Surrogate-model predictions

{"compound": "loellingite FeAs2(010) covered by kagome CoSn(20-21)", "method": "ML-r²SCAN+rVV10", "remark": "this method failed a lab check: work of separation", "W_sep [J/m²]": 1.9}